Machine-learning estimates, not calculations

Crystal & Functional & Remark & Result \\
\hline
Ni(111)/SrMoO$_{3}$(110) (cubic perovskite structure) & ML-predicted r2SCAN+rVV10 & this method has passed no lab check, and failed one on pairs that react & separation work 2.07 J m-2 \\
Ni$_{3}$Si(111) [Pm$\bar{3}$m] grown on TiS$_{3}$(001) [P2$_{1}$/m] & ML-predicted r2SCAN+rVV10 & this method failed a lab check: work of separation & ideal work of separation (W$_{sep}$) 1.21 J m-2 \\